Within ML-r2SCAN+rVV10 with HSE06 band edges, Fd-3m YRh2(111) on Fm-3m BaTe(100) (remark: this method failed a lab check) is found to have an n-type Schottky barrier of 0.3 eV.

the TiSi(001)/La2Hf2O7(110) contact was studied in ML-r2SCAN+rVV10 with HSE06 band edges (remark: this method failed a lab check), where its n-type Schottky barrier equals 1.8 eV.

Within ML-r2SCAN+rVV10 with HSE06 band edges, Fm-3m LaSe(100) on R-3m BaNiF6(11-20) (remark: this method failed a lab check) is found to have an n-type Schottky barrier of 0.4 eV.

Within ML-r2SCAN+rVV10 with HSE06 band edges, the NbPd3(001)/NaBiO3(0001) contact (remark: this method failed a lab check) is found to have an n-type Schottky barrier of -0.8 eV.